orthorhombic lanthanum iridium germanide (La$_{2}$IrGe) (Amm2, orthorhombic) by ML-DFT (r2SCAN) => ΔE$_{f}$ -0.83 eV/atom
hexagonal zinc tungsten nitride (ZnWN$_{2}$) (P6$_{3}$/mmc, hexagonal), N-site Si by ML-r2SCAN with HSE06 band edges (remark: further charges may be stable) => (0/-1) acceptor level above the valence band 0.21 eV
ScPt (111)/Ir (100) interface by ML-r2SCAN+rVV10 (remark: this method failed a lab check) => work per unit area to separate the interface into two free surfaces 4.39 J/m2
Fe (Fm-3m), dilute Sb solute by ML-DFT (r2SCAN) => heat of solution with respect to the pure elemental solute 0.71 eV